{"compound": "Ca2GeO4", "space_group": "P4122", "system": "Al on Ca's site", "method": "ML-HSE06 hybrid DFT", "remark": "further charges may be stable", "(+1/0) CTL above the VBM [eV]": 4.7}
{"compound": "tetragonal Ba2CaTi3O9", "space_group": "P4/mmm", "system": "(110) surface plane", "method": "ML-r2SCAN meta-GGA", "IP [eV]": 6.2}
{"compound": "cubic SrLaAlGeO6", "space_group": "F-43m", "system": "point defect V_Al, under the most favorable growth conditions for the defect", "method": "ML-r²SCAN with HSE06 band edges", "remark": "further charges may be stable", "defect formation energy E^f for a mid-gap Fermi level [eV]": 0.4}
{"compound": "monoclinic NiPdTe4", "space_group": "P2/m", "method": "ML-r²SCAN+rVV10", "shear modulus of elasticity [GPa]": 27}
{"compound": "monoclinic LuHfTaN4", "space_group": "P2_1", "method": "ML-HSE06 hybrid DFT", "predicted bandgap energy [eV]": 1.4}
{"compound": "ScAl3 (111) with a BaF2 (111) overlayer", "method": "ML-r²SCAN+rVV10", "remark": "this method failed a lab check", "work of separation (WoS) [J/m²]": 0.8}
{"compound": "monoclinic W3Se2S4", "space_group": "Cm", "method": "ML-r²SCAN+rVV10", "isotopically pure average lattice thermal conductivity at 300 K (r2SCAN, BTE) [W/m-K]": 73}
{"compound": "hexagonal Tl24Ni4SnSb7", "space_group": "P-62m", "method": "ML-r²SCAN+rVV10", "ħω_p [eV]": 2.6}
{"compound": "monoclinic LaTi2VO8", "space_group": "P2/m", "method": "ML-r2SCAN meta-GGA", "ε_s": 65}
{"compound": "trigonal Sr7ZnIr16O48", "space_group": "P31m", "method": "ML-r²SCAN+U", "predicted bandgap energy [eV]": 0.2}
{"compound": "TiO", "space_group": "P-62m", "system": "(10-10) surface", "method": "ML-r2SCAN meta-GGA", "E_vac − E_F [eV]": 3.5}
{"compound": "Mg(OLi)2", "space_group": "P-3m1", "system": "Li and O on each other's sites, charge: 0", "method": "ML-r²SCAN+rVV10", "energy required to interchange two atoms on nearby lattice sites [eV]": 8.2}
{"compound": "Ga4GeO8 (001) with a SrTiO3 (110) overlayer", "method": "ML-r²SCAN+rVV10", "remark": "this method failed a lab check", "work of separation (WoS) [J/m²]": 1.8}
{"compound": "In0.1875Al0.8125As0.5P0.5/Ga0.125Al0.875As heterojunction, pseudomorphic on GaAs(001)", "method": "ML-HSE06 + SOC", "remark": "this method failed a lab check", "band offset VBM(In0.1875Al0.8125As0.5P0.5) − VBM(Al0.875Ga0.125As) [eV]": -0.2}
{"compound": "NaCu3Hf2O6", "space_group": "C2/m", "system": "N on O's site, in the growth that favours it most", "method": "ML-r²SCAN with HSE06 band edges", "remark": "further charges may be stable", "defect formation energy E^f for a mid-gap Fermi level [eV]": 3.1}
{"compound": "amorphous As oxynitride with 32% N", "method": "ML-r2SCAN meta-GGA", "remark": "a learned potential made the glass", "formation energy per atom [eV atom⁻¹]": -1.3}